ML estimates for materials that may not exist (not first-principles results).

- triclinic CaMgO7P2 (P-1): ML-r2SCAN meta-GGA static εr 8.7
- hexagonal N4NaNb3 (P6/mmm): ML-r2SCAN meta-GGA formation energy -1.08 eV/atom